S13H11FO4 (space group P-1); ML-HSE06; predicted bandgap: 3.7 eV
NaB3O5 (space group Fd-3m); ML-GW (G0W0@r2SCAN); predicted bandgap: 9.6 eV
CH6N2O3 (space group P-3m1); ML-HSE06; predicted bandgap: 6.1 eV
ZnSnO3 (space group R-3c); ML-HSE06; predicted bandgap: 3.1 eV
ZnAl2SiN4 (space group Pc); ML-HSE06; predicted bandgap: 5.3 eV
Tl4Ge8S3 (space group Pnma); ML-GW (G0W0@HSE06); predicted bandgap: 0.9 eV
Ca3Ta2Nb6PbO24 (space group C2/m); ML-G0W0 with spin-orbit coupling; predicted bandgap: 4.1 eV
ordered K1.5Na0.5Te (space group Ibam); ML-HSE06; predicted bandgap: 2.8 eV
Sr3Rh2F12 (space group P1); ML-HSE06; predicted bandgap: 3.8 eV
Hg2SSe (space group Cm); ML-GW (G0W0@r2SCAN); predicted bandgap: 0.3 eV
AgCd26Se26Br (space group F-43m); ML-HSEsol; predicted bandgap: 1.2 eV
SrCa2Cd2O5 (space group P-31m); ML-HSE06; predicted bandgap: 3.2 eV
YScO3 (space group I2_12_12_1); ML-HSE06; predicted bandgap: 5.7 eV
RbSr2NCl2 (space group P-3m1); ML-HSE06; predicted bandgap: 2.6 eV
ordered Al3CuAs1.2P0.8Pd2 (space group Amm2); ML-HSE06; predicted bandgap: 0.0 eV
Li15Mn5Cl18F12 (space group C2/c); ML-HSE06; predicted bandgap: 2.5 eV